Rough figures, taken from calculations and perturbed at random

Q: What does approximate HSE06 give for a nearest-neighbor pair of interstitial hydrogen and magnesium replacing a hafnium atom in monoclinic HfO2 (P21/c) (remark: the host may rearrange around Mg_Hf–H_i(+1))?
A: The +1/-1 level relative to the VBM is 0.63 eV.